Machine-learning estimates, not calculations

P6_3/mmc WS2(0001) grown on P-3m1 La2O2S(0001) by ML-predicted r²SCAN+rVV10 => work per unit area to separate the interface into two free surfaces 0.4 J m⁻²
Fd-3m YRh2(111) grown on Fm-3m Li2Te(111) by ML-predicted r²SCAN+rVV10 (remark: this method failed a lab check: work of separation) => work per unit area to separate the interface into two free surfaces 1.5 J m⁻²